Surrogate-model predictions

According to surrogate r²SCAN+rVV10, the trigonal Ta2N(0001)/orthorhombic Ga(001) interface has a work of separation W_sep of 3.62 J/m2.
According to surrogate r²SCAN+rVV10, Cd(0001) on a KCl(001) substrate (remark: this method failed a lab check: a work of adhesion's change between two substrates) has a work of separation W_sep of 0.28 J/m2.
According to surrogate r²SCAN+rVV10, P-3m1 NiTe2(0001) on P63mc GaN(0001)A (remark: this method failed a lab check: work of separation) has a work of separation W_sep of 1.05 J/m2.
According to surrogate r²SCAN+rVV10, the cubic SrTiO3(110)/trigonal La2O2S(01-11) interface has a work of separation W_sep of 0.83 J/m2.